Provenance: each value below was estimated by a machine-learned model emulating the named method, and none was calculated or measured. Some random noise has been added.

For the Ru_{i}–N_{As} complex in cubic BAs (F-43m), the ML-predicted HSE06 Eb for neutral pair from neutral constituents (energy released on pairing) is about 2.72 eV.
Within ML-predicted HSE06, the binding energy (neutral pair from neutral constituents, isolated defects minus complex) for the (Sr(Mo)–Crᵢ) defect complex in molybdenite (molybdenum(IV) sulfide) (P6₃/mmc) comes to about 1.96 eV.
The table lists the ML-predicted HSE06 pairing energy (isolated defects minus complex) for neutral defects for Br_O-Ru_Al in alpha-aluminum oxide (R-3c) as 2.0 eV.
With ML-predicted HSE06, the binding energy (positive if they attract) (between neutral defects) for the (Au(Ti)–Ba(Ti)) defect complex in anatase titanium dioxide is about 0.5 eV.
The ML-predicted HSE06 number for the association energy for neutral defects (positive = bound) of H on F's site next to Sn on Ca's site in CaF2 (Fm-3m) is 4.8 eV.
